# A fitted model's guesses for possibly hypothetical materials (not calculations)

amorphous Ge13As71Se16
functional: ML-r2SCAN+rVV10
remark: a learned potential made the glass
energy of formation ΔEf: 0.06 eV/atom

bismuth gallium oxide BiGa3O6 [P21/m, monoclinic], vacancy on the Ga sublattice (V_Ga), optimal growth conditions for forming the defect
functional: ML-r2SCAN with HSE06 band edges
remark: further charges may be stable
E_form (EF at midgap): 1.32 eV

Bi3AsO7 [C2221, orthorhombic]
functional: ML-r²SCAN
electron effective mass: 0.56 m₀

Cs2NpCl4F2 [I4/mmm, tetragonal]
functional: ML-r2SCAN+U
predicted energy gap: 2.50 eV

1L-PbI2/Zn(10-10)
functional: ML-r2SCAN+rVV10
unrelaxed interfacial cleavage energy: 0.25 J/m²

amorphous As56Ta35Sc9 oxide
functional: ML-HSE
remark: a learned potential made the glass
predicted band gap (tail states included): 4.63 eV

cubic CdS(100) deposited on SmSI(0001)
functional: ML-r2SCAN+rVV10
remark: this method failed a lab check
separation work: 0.22 J/m²

enargite (Cu3AsS4), Ge dopant on an As site (Ge_As)
functional: ML-HSE
remark: further charges may be stable
donor level (+/0) above Ev: 0.01 eV

RuAl(110)/δ-MoN-structured MoN(10−11) interface
functional: ML-r2SCAN+rVV10
remark: this method failed a lab check
ideal work of separation (W_sep): 3.81 J/m²

C16H12O [P-1], Te on C's site
functional: ML-r2SCAN+rVV10 with HSE06 band edges
remark: further charges may be stable
acceptor level (0/-) above Ev: 2.96 eV

NaIO3 (sodium iodate) [Pnma, orthorhombic], Na/I site exchange, charge: 0
functional: ML-r2SCAN+U
formation energy of a close antisite pair: 2.65 eV

intermetallic V2RhIr3(131) surface [Cmmm, orthorhombic]
functional: ML-r²SCAN
E_surf: 2.62 J/m²